# A fitted model's guesses for possibly hypothetical materials (not simulated directly)

ML-DFT (r2SCAN) run on HoNaF4 (C2/c, no. 15) (remark: 4f levels left out) finished: predicted direct band gap = 7.93 eV